Approximate values: calculated results with some random noise added.

Approximate r²SCAN (VASP, relaxed) puts the change in electron Schottky barrier height for the Ga dopant occupying void site 1, surrounded by 1 Ti, 3 Ge and 1 Si atoms, in the film of amorphous-Ti0.50(Si,Ge)0.50-on-Si0.5Ge0.5 contact sample 11 at about 0.0 eV.
[approximate r2SCAN] The grain boundary segregation energy for the lowest-energy site for Ba in Al at 450 K is -3.5 eV.
Within approximate HSE06, the interface segregation energy with respect to a bulk-like site in In0.5Al0.5P for substitutional Si on the Al, Ga or In site at the In0.5Al0.5P/In0.5Ga0.5P(001) heterointerface (1.55×10¹⁴ atoms/cm²) comes to -0.1 eV.
The [0 1 0] migration barrier that approximate HSE06 assigns to H migration by the interstitial mechanism in Si2N2O (Cmc21, orthorhombic, charge -1) is about 1.07 eV.
What does approximate HSE06 + SOC give for the change in electron Schottky barrier height of the Al dopant occupying the Ge position surrounded by 8 Ti and 1 Si within amorphous Ti0.50(Si,Ge)0.50 in contact with Si0.5Ge0.5 (site 13 of sample 3)? about 0.0 eV.
Going by approximate r²SCAN with HSE06 band edges, the p-type Schottky barrier for Ni2In on 6H-SiC(0001) (remark: this method failed its lab check) should be 1.5 eV.
If approximate HSE06 is used for Sc on Hf's site next to interstitial Cu in monoclinic HfO2 (P21/c), the resulting complex binding energy (> 0 is attractive) for neutral pair from neutral constituents is 4.89 eV.
Going by approximate HSE06, the E_m (3D) for Ge migration by the vacancy mechanism in SnO2 (P42/mnm, rutile, on Sn's site, paired with a vacancy of Sn, charge -4) (remark: r2SCAN's barrier changed by -0.31 eV from the smaller supercell to the larger, so it may not be converged in the cell's size) should be about 2.31 eV.
Entry for a-Ti0.50Si0.50/Si (contact sample 19, dopant: Se_Si, plane 2, site 1, NN: 4 Si): approximate r²SCAN (Ansatz, on VASP's structure) E_seg relative to the bulk = -1.91 eV.
The value we adopt for the approximate r²SCAN+rVV10 with HSE06 band edges valence band offset of the bottom layer with respect to the top layer of a SnSe2/WTeSe heterobilayer (remark: this method failed a lab check: barrier for holes) is about 0.92 eV.
The short answer is that the approximate r²SCAN with HSE06 band edges p-type Schottky barrier for the ZrSi/Si(001) interface, with Be segregated at the interface (remark: this method failed its lab check) is 0.9 eV.
In the case of Mn interstitial migration in zincblende GaP (charge state 0, unpaired electrons: 3), the E_m (3D) from approximate r2SCAN is 0.60 eV.
The metastable (0/+) donor level below the conduction band obtained with approximate HSE06 for a pair made of In incorporated on the Sn sublattice and a missing O atom (In(Sn)–v(O)) in romarchite (SnO) is -0.47 eV.
In this work, the complex binding energy (> 0 is attractive) for neutral pair from neutral constituents for a pair made of Sn incorporated on the In sublattice and a missing Ga atom (Sn(In)–v(Ga)) in CuAu-I ordered In0.5Ga0.5As (P-4m2, #115, alloy with ordered site occupancy) (remark: Sn_In–v_Ga can rearrange into a lower defect; v_Ga can rearrange into a lower defect) at the approximate HSE06 level is 1.3 eV.
Applied to a pair made of Cl incorporated on the Te sublattice and Ga incorporated on the Cd sublattice (Cl(Te)–Ga(Cd)) in zincblende CdTe, approximate HSE06 gives the metastable (0/+) donor level above the valence band as about 0.4 eV.
Q: What is the approximate r2SCAN E_m (3D) for Ni interstitial migration in zincblende ZnSe (charge state 0)? A: about 0.68 eV.
The E_seg relative to the bulk for Al for Si in plane 3 (site 4, with 4 Si as neighbours) at a contact of amorphous Ti0.50Si0.50 on Si, sample 17, according to approximate r²SCAN (VASP, relaxed), is about -1.01 eV.
Applied to O (interstitial) at the boundary between the Si0.5Ge0.5 layer and the underlying Si(001) (1.69×10¹⁴ atoms/cm²) (remark: the alloy is an ordered stand-in), approximate r2SCAN gives the interface segregation energy with respect to a bulk-like site in Si0.5Ge0.5 as about 0.0 eV.
